Values estimated by a neural network for known or invented materials (not simulated directly):

ML-PBEsol+U run on europium borate (EuBO3) (Pnma) finished: static permittivity = 13.0
ML-r2SCAN with HSE06 band edges run on Zr2Ga/Ge (110) contact (remark: this method failed a lab check) finished: electron barrier = 0.51 eV
ML-r2SCAN+rVV10 run on C13H19NO4 (P21) finished: mean electron mass = 8.7 electron masses
ML-r2SCAN with HSE06 band edges run on Pd2Si/O-terminated diamond (111) contact (remark: this method failed a lab check) finished: electron barrier = 3.57 eV
ML-HSE06 run on NiMn2O8 (P-3) finished: estimated band gap = 2.45 eV
ML-r2SCAN+D4 run on Ho2Si2I3Cl2(001) surface (C2/m) finished: surface energy = 0.07 J/m²
ML-r2SCAN run on amorphous Fe59B16Ti16Zn9 (remark: a learned potential made the glass) finished: density = 6.82 g/cm³
ML-r2SCAN with HSE06's shift run on a-Zr0.87Al0.13O1.935 (remark: a learned potential made the glass; this method failed a lab check) finished: estimated Tauc gap = 5.14 eV
ML-r2SCAN run on TaFeB2 (Pnma), (010) surface finished: work function = 4.40 eV
ML-r2SCAN+rVV10 run on Li3Tl3CoS4 (F-43c) finished: hole mass = 1.52 m_e
ML-r2SCAN run on Er2LuSc2B3O12 (I-4m2) finished: electronic permittivity by r2SCAN = 3.80
an ML model of a dielectric-dependent hybrid with spin–orbit coupling run on interface of KTaO3 with PbZr0.75Sn0.25O3 (substrate: SrTiO3(001)) (remark: this method failed a lab check) finished: hole barrier from the first layer into the second = -1.04 eV
ML-r2SCAN+U run on La2Fe4O9 (Pbam), La and Fe on each other's sites, charge: 0 finished: energy to exchange two nearby atoms = 2.75 eV
ML-r2SCAN run on CsRhS2 (R-3m) finished: mean electron mass = 0.45 electron masses
ML-r2SCAN run on Ta2Si/AlP (001) contact finished: interface energy = 1.40 J/m²
ML-r2SCAN run on ordered Rb0.4Na0.6SiBO4 (P21) finished: estimated band gap = 5.66 eV
ML-r2SCAN run on Ni10Sn3PdPt13Rh (Pmmm) finished: plasma frequency = 3.94 eV
ML-r2SCAN run on LaGdO2Se (I4mm) finished: mean electron mass = 2.26 electron masses
ML-HSE06 with spin–orbit coupling run on interface of In0.3125Ga0.6875As0.9375P0.0625 with AlAs0.375N0.625 (substrate: In0.125Al0.875As(001)) (remark: this method failed a lab check) finished: electron barrier from the first layer into the second = 0.55 eV
ML-r2SCAN run on Co2FePd(110) surface (Fm-3m) finished: adsorption energy of N by r2SCAN = -0.64 eV
ML-r2SCAN+rVV10 with HSE06 band edges run on P2Se3 (C2/m), S on P's site (remark: further charges may be stable) finished: transition level above valence band (+1/0) = 0.38 eV
ML-r2SCAN+rVV10 run on Ba2ScSnSe5 (Cmc21) finished: bulk modulus = 40.2 GPa
ML-r2SCAN run on Ti6RhSn2 (P-62m) finished: bulk modulus = 123 GPa
ML-r2SCAN+rVV10 run on amorphous Hf73La22Si5 oxynitride with 43% N (remark: a learned potential made the glass) finished: density = 8.71 g/cm³
ML-HSE06 run on Ba3Fe10GeO20(100) surface (C2/m), from the bulk band edges finished: ionization potential = 5.57 eV
ML-r2SCAN run on amorphous SiO2/HfO2 with an oxide layer of 50% Ac and 50% Zr (remark: a learned potential made the glass; this method failed a lab check; the HfO2 is largely crystalline) finished: threshold shift = -0.408 V
ML-r2SCAN+rVV10 with HSE06 band edges run on interface between Pd (111) and layered boron nitride-type BN (0001) finished: electron barrier = 3.57 eV
ML-HSE06 with spin–orbit coupling run on InAs0.9375P0.0625/Al0.6875Ga0.3125As0.25Sb0.75 on InP(001) (remark: this method failed a lab check) finished: electron barrier from the first layer into the second = 1.12 eV
an ML model of a dielectric-dependent hybrid with spin–orbit coupling run on interface of KTaO3 with CaHf0.25Ti0.75O3 (substrate: NaNb0.75Sb0.25O3(001)) (remark: this method failed a lab check) finished: electron barrier from the first layer into the second = 0.39 eV
ML-HSE06 with spin–orbit coupling run on interface of InGaAs (In fraction 0.375) with AlAsP (P fraction 0.875) (substrate: GaAs(001)) (remark: this method failed a lab check) finished: hole barrier from the first layer into the second = 1.00 eV
ML-r2SCAN run on NbGe5 (P1), (110) surface finished: adsorption energy of NH3 by r2SCAN = -0.81 eV
ML-r2SCAN run on Sc3Rh4Zn2In2 (P-3m1) finished: estimated band gap = 0.00 eV